Output of a DFT surrogate for possibly hypothetical materials (not first-principles results):

Task: estimate the ML-DFT-r2SCAN result for the AuPb$_2$/SiGe(110) interface.
Answer: interfacial energy σ 0.73 J m⁻²

Task: estimate the ML-DFT-r2SCAN result for monoclinic lithium erbium tetraphosphate (#14).
Answer: effective mass (holes) 18.4 m_e

Task: estimate the ML-DFT-HSE06 result for F on O's site in HfSnO4 (Cmmm) (remark: further charges may be stable).
Answer: (0/+) thermodynamic transition level above the valence band edge 4.03 eV

Q: What does ML-DFT-r2SCAN give for orthorhombic TiZnGa$_2$(001) (#51)?
A: The surface energy is 1.28 J m⁻².

Task: estimate the ML-r2SCAN with HSE06 band edges result for the niobium monosulfide/InGaAs$_2$(001) interface (remark: this method failed a lab check).
Answer: φ$_{Bn}$ -0.07 eV

Task: estimate the ML-r2SCAN+rVV10 result for Nb7Si2Se8S (P-62c).
Answer: enthalpy of formation -0.94 eV/atom

Task: estimate the ML-DFT-r2SCAN result for orthorhombic Hf$_2$InBi$_2$S$_5$ (#55).
Answer: shear modulus μ 16.2 GPa

Task: estimate the ML-DFT-r2SCAN result for tetragonal Tb$_4$NiGa(332) (#124).
Answer: workfunction 3.25 eV

Q: What does ML-DFT-r2SCAN give for monoclinic ordered AgZn$_2$CdScTe$_{0.5}$S$_{4.5}$ (#5)?
A: The ε$_∞$ (r2SCAN) is 6.01.

Task: estimate the ML-DFT-r2SCAN result for the (110) surface of Li2Si2O5 (Aem2).
Answer: surface energy 0.99 J m⁻²

Q: What does ML-DFT-r2SCAN give for hexagonal Co$_6$ZnAs$_4$(0001) (#187)?
A: The H$_2$O adsorption energy (r2SCAN) is -0.70 eV.

Task: estimate the ML-DFT-r2SCAN result for BaPd5P2 (Immm).
Answer: bulk modulus B 111 GPa

Q: What does ML-DFT-r2SCAN give for monoclinic Y$_2$V$_4$Al$_3$C$_3$ (#15)?
A: The estimated band-gap energy is 0.00 eV.

Q: What does ML-r2SCAN+rVV10 with HSE06 band edges give for CuZn(110) on YAlO3(001) (orthorhombic perovskite structure)?
A: The φ$_{Bn}$ is 3.48 eV.

Q: What does ML-r2SCAN+rVV10 give for trigonal NaInSb (#164)?
A: The bulk modulus B is 27.2 GPa.

Task: estimate the ML-DFT-r2SCAN result for the chromium monoboride/CdZnTe$_2$(001) interface.
Answer: interfacial energy σ 2.25 J m⁻²

Task: estimate the ML-DFT-HSE06 result for monoclinic Sc$_5$Re$_2$O$_{12}$(10$\bar{1}$) (#12) (from the bulk band edges).
Answer: E$_{vac}$ − E$_{VBM}$ 4.83 eV

Q: What does ML-r2SCAN+U give for PbZrO4 (I41md)?
A: The effective mass (holes) is 1.89 m_e.

Task: estimate the ML-r2SCAN with HSE06 band edges result for Li on Ca's site in Ca2ZnO3 (Cmc21) (remark: further charges may be stable).
Answer: (-/0) thermodynamic transition level above the valence band edge 1.13 eV

Q: What does ML-DFT-r2SCAN give for the a-SiO$_2$/a-HfO$_2$ interface with Na–Nb oxide interlayer (cation ratio 50:50) (remark: a learned potential made the glass; this method failed a lab check; the HfO2 is largely crystalline)?
A: The ΔVt is -1.029 V.

Q: What does ML-r2SCAN+rVV10 with HSE06 band edges give for tetragonal barium titanate (100) with a cesium auride (110) overlayer?
A: The ΔE$_v$ (film relative to the substrate) is 2.70 eV.

Task: estimate the ML-r2SCAN+rVV10 result for amorphous hafnium zirconium yttrium oxide (Hf$_{0.44}$Zr$_{0.43}$Y$_{0.13}$O$_{1.935}$) (remark: a learned potential made the glass).
Answer: tensile modulus 140 GPa

Q: What does ML-r2SCAN+rVV10 with HSE06 band edges give for platinum ditelluride monolayer/platinum(100) (remark: this method failed a lab check)?
A: The φ$_{Bn}$ is 1.00 eV.

Q: What does ML-r2SCAN, from the Fermi surface give for PdAu2 (C2/m)?
A: The ⟨ħω_p⟩ is 6.39 eV.

Q: What does ML-r2SCAN+rVV10 give for H31C20N5O9 (P21)?
A: The estimated band-gap energy is 3.24 eV.

Task: estimate the ML-DFT-r2SCAN result for rhombohedral Au$_2$AgZnAl (#166).
Answer: shear modulus μ 25.2 GPa

Q: What does ML-r2SCAN with HSE06 band edges give for Zn vacancy in MgZn3S4 (I-42m) (in the growth that favours it most) (remark: further charges may be stable)?
A: The formation energy for E$_F$ in the middle of the band gap is 1.52 eV.

Q: What does ML-DFT-r2SCAN give for the diiron boride/SiGe(001) interface?
A: The interfacial energy σ is 2.42 J m⁻².

Task: estimate the ML-HSE06 + SOC result for the In$_{0.5625}$Ga$_{0.4375}$As$_{0.0625}$P$_{0.9375}$–Zn$_{0.875}$Cd$_{0.125}$S$_{0.625}$Te$_{0.375}$ heterointerface, pseudomorphic on GaAs(001) (remark: this method failed a lab check).
Answer: ΔE$_v$ (first layer relative to the second layer) 0.00 eV

Task: estimate the ML-r2SCAN+rVV10 result for R3m MoS2(0001) on P-3m1 Pr2O3(0001) (remark: this method failed a lab check).
Answer: work of separation W$_{sep}$ 0.39 J m⁻²

Task: estimate the ML-DFT-r2SCAN result for trigonal cesium hexafluorostannate (#164).
Answer: high-frequency dielectric constant 2.18

Q: What does ML-r2SCAN+rVV10 give for Pm-3m ErMg(110) on Fm-3m LiF(100) (remark: this method failed a lab check)?
A: The work of separation W$_{sep}$ is 0.32 J m⁻².